Estimates from a network trained on simulations for real and hypothetical materials.

* amorphous Y57Al43 oxide: ML-DFT (r2SCAN) (remark: a learned potential made the glass) static relative permittivity ε<sub>r</sub> 14.4
* glassy (WO<sub>3</sub>)<sub>0.788</sub>(Al<sub>2</sub>O<sub>3</sub>)<sub>0.115</sub>(La<sub>2</sub>O<sub>3</sub>)<sub>0.097</sub>: ML-DFT (r2SCAN) (remark: a learned potential made the glass) static relative permittivity ε<sub>r</sub> 10.1
* glassy (HfO<sub>2</sub>)<sub>0.582</sub>(La<sub>2</sub>O<sub>3</sub>)<sub>0.27</sub>(Al<sub>2</sub>O<sub>3</sub>)<sub>0.149</sub>: ML-DFT (r2SCAN) (remark: a learned potential made the glass) static relative permittivity ε<sub>r</sub> 19.5
* glassy La<sub>0.54</sub>Al<sub>0.4</sub>B<sub>0.06</sub>O<sub>0.103</sub>N<sub>0.931</sub>: ML-DFT (r2SCAN) (remark: a learned potential made the glass) static relative permittivity ε<sub>r</sub> 22.3
* glassy In<sub>10</sub>Sb<sub>35</sub>Te<sub>55</sub>: ML-DFT (r2SCAN) (remark: a learned potential made the glass) static relative permittivity ε<sub>r</sub> 39.9
* glassy Si<sub>0.87</sub>B<sub>0.13</sub>O<sub>0.928</sub>N<sub>0.672</sub>: ML-DFT (r2SCAN) (remark: a learned potential made the glass) static relative permittivity ε<sub>r</sub> 5.40
* amorphous B42Mo27Si25Zr6 oxide: ML-DFT (r2SCAN) (remark: a learned potential made the glass) static relative permittivity ε<sub>r</sub> 6.09
* glassy (ZrO<sub>2</sub>)<sub>0.907</sub>(Al<sub>2</sub>O<sub>3</sub>)<sub>0.093</sub>: ML-DFT (r2SCAN) (remark: a learned potential made the glass) static relative permittivity ε<sub>r</sub> 21.6
* glassy (PbO)<sub>0.89</sub>(TeO<sub>2</sub>)<sub>0.11</sub>: ML-DFT (r2SCAN) (remark: a learned potential made the glass) static relative permittivity ε<sub>r</sub> 18.9
* glassy (HfO<sub>2</sub>)<sub>0.876</sub>(Ta<sub>2</sub>O<sub>5</sub>)<sub>0.124</sub>: ML-DFT (r2SCAN) (remark: a learned potential made the glass) static relative permittivity ε<sub>r</sub> 19.3
* amorphous La71Ti29 oxide: ML-DFT (r2SCAN) (remark: a learned potential made the glass) static relative permittivity ε<sub>r</sub> 24.6
* glassy Ga<sub>0.58</sub>Zn<sub>0.42</sub>O<sub>0.516</sub>N<sub>0.516</sub>: ML-DFT (r2SCAN) (remark: a learned potential made the glass) static relative permittivity ε<sub>r</sub> 12.9
* glassy (BaO)<sub>0.693</sub>(Al<sub>2</sub>O<sub>3</sub>)<sub>0.307</sub>: ML-DFT (r2SCAN) (remark: a learned potential made the glass) static relative permittivity ε<sub>r</sub> 12.8
* glassy (Ta<sub>2</sub>O<sub>5</sub>)<sub>0.779</sub>(Al<sub>2</sub>O<sub>3</sub>)<sub>0.144</sub>(TiO<sub>2</sub>)<sub>0.077</sub>: ML-DFT (r2SCAN) (remark: a learned potential made the glass) static relative permittivity ε<sub>r</sub> 16.4
* amorphous Ni75Lu25 oxide: ML-DFT (r2SCAN) (remark: a learned potential made the glass) static relative permittivity ε<sub>r</sub> 13.7
* glassy (SiO<sub>2</sub>)<sub>0.889</sub>(Lu<sub>2</sub>O<sub>3</sub>)<sub>0.111</sub>: ML-DFT (r2SCAN) (remark: a learned potential made the glass) static relative permittivity ε<sub>r</sub> 5.53